MgCd₃Se₄ in P4̄3m, #215, Mg–Cd exchange defect, charge: 0 / ML-r2SCAN meta-GGA / E_f (close antisite pair): -0.01 eV
Al7TlN8 in Cm, Al and Tl on each other's sites, charge: 0 / ML-r2SCAN meta-GGA / E_f (close antisite pair): -0.55 eV
LaAg2 in P6/mmm, Ag and La on each other's sites, charge: 0 / ML-r2SCAN meta-GGA / E_f (close antisite pair): 2.33 eV
YCr₆Ge₆ in Amm2, #38, Cr–Ge exchange defect, charge: 0 / ML-r2SCAN meta-GGA / E_f (close antisite pair): 2.01 eV
Ce5ScN6 in C2/m, Sc and Ce on each other's sites, charge: 0 / ML-r2SCAN meta-GGA / E_f (close antisite pair): 0.14 eV
InAlTe₂ in P3m1, #156, In–Te exchange defect, charge: 0 / ML-r²SCAN+rVV10 / E_f (close antisite pair): 2.28 eV
stannite-type Ag₂ZnGeSe₄, Ag–Zn exchange defect, charge: 0 / ML-r²SCAN+rVV10 / E_f (close antisite pair): 0.12 eV
LiPd2O4 in I41/amd, Li and Pd on each other's sites, charge: 0 / ML-r2SCAN meta-GGA / E_f (close antisite pair): 1.00 eV
Cu₄ZnS₃ in C2, #5, Cu–Zn exchange defect, charge: 0 / ML-r2SCAN meta-GGA / E_f (close antisite pair): 0.20 eV
Sc₄Pd₃Ge in R3̄m, #166, Ge–Pd exchange defect, charge: 0 / ML-r2SCAN meta-GGA / E_f (close antisite pair): 0.12 eV
Sc₂SiTe in I4₁/amd, #141, Te–Sc exchange defect, charge: 0 / ML-r2SCAN meta-GGA / E_f (close antisite pair): 5.84 eV
Be₃In₃Ga₉N₁₄ in C2, #5, In–Ga exchange defect, charge: 0 / ML-r2SCAN meta-GGA / E_f (close antisite pair): -0.20 eV
KNi₂In₉ in P6/mmm, #191, K–Ni exchange defect, charge: 0 / ML-r2SCAN meta-GGA / E_f (close antisite pair): 2.95 eV
α-PuSi₂, Pu–Si exchange defect, charge: 0 / ML-r2SCAN meta-GGA / E_f (close antisite pair): 3.72 eV
Mg5Au6Al in Immm, Au and Al on each other's sites, charge: 0 / ML-r2SCAN meta-GGA / E_f (close antisite pair): 0.32 eV
CaGe2O5 in P-1, Ca and Ge on each other's sites, charge: 0 / ML-r2SCAN meta-GGA / E_f (close antisite pair): 4.56 eV
Li₃AsSe₄ in I4̄2m, #121, As–Li exchange defect, charge: 0 / ML-r2SCAN meta-GGA / E_f (close antisite pair): 2.10 eV
ZrVRu in Imma, #74, ruthenium–vanadium anti-site defect pair, charge: 0 / ML-r2SCAN meta-GGA / E_f (close antisite pair): 0.60 eV
Lu₅GeB₂ in I4/mcm, #140, B–Ge exchange defect, charge: 0 / ML-r2SCAN meta-GGA / E_f (close antisite pair): 1.49 eV
CaMg₂Ni₂ in I4/mmm, #139, Ca–Mg exchange defect, charge: 0 / ML-r2SCAN meta-GGA / E_f (close antisite pair): 0.93 eV
Rb₆W₂O₉ in I4/m, #87, W–Rb exchange defect, charge: 0 / ML-r2SCAN meta-GGA / E_f (close antisite pair): 6.02 eV
ScAl₄P₅ in Cmc2₁, #36, Sc–Al exchange defect, charge: 0 / ML-r²SCAN+rVV10 / E_f (close antisite pair): 1.48 eV
Ca₈Pd₃ in P1̄, #2, Pd–Ca exchange defect, charge: 0 / ML-r2SCAN meta-GGA / E_f (close antisite pair): 2.15 eV
Sc₄Ti₂₅N₃₅ in P2₁/m, #11, Ti–Sc exchange defect, charge: 0 / ML-r2SCAN meta-GGA / E_f (close antisite pair): -0.36 eV